# Approximate values from a learned model for materials that may not exist (not simulated directly)

Task: estimate the ML-r2SCAN meta-GGA result for the Y₃Pt/a-Al₂O₃ interface, with 4.5 O/nm² at the interface (remark: a learned potential made the glass).
Answer: unrelaxed work of separation 3.37 J/m²

Task: estimate the ML-HSE06 hybrid DFT result for GeO₃Sn in C2/c, no. 15.
Answer: estimated band gap 2.65 eV

Q: What does ML-r²SCAN+rVV10 with HSE06 band edges give for Al(001) on LiCl(110) (rock salt structure)?
A: The electron barrier is 3.80 eV.

Q: What does ML-r2SCAN meta-GGA give for the Co₂GaNb (101̄2) surface in P6₃/mmc, no. 194?
A: The work function is 4.23 eV.

Task: estimate the ML-r²SCAN+rVV10 result for the NiAl (110)–Y₂O₃ (110) (bixbyite structure) interface (remark: this method failed a lab check).
Answer: work of separation 1.32 J/m²

Task: estimate the ML-r²SCAN+rVV10 result for the Hg₁₃S₁₂Te (0001) surface in R3̄, no. 148.
Answer: surface energy 0.28 J/m2

Q: What does ML-r²SCAN+rVV10 give for a-Al₀.₄₇Si₀.₃₆P₀.₁₇O₁.₈₅ (remark: a learned potential made the glass)?
A: The Young's modulus is 80 GPa.

Task: estimate the ML-r2SCAN meta-GGA result for La3Al10Cu3Pd2Pt4 in I4/mmm.
Answer: bulk modulus 121 GPa